Output of a DFT surrogate for real and hypothetical materials (not first-principles results).

compound  space group  theory  vib. free energy (50 K) [meV per atom]
hexagonal Cr2LiO10Rh3  #191  ML-r2SCAN  74
orthorhombic BaMnNd2O5  #62  ML-r²SCAN+U  47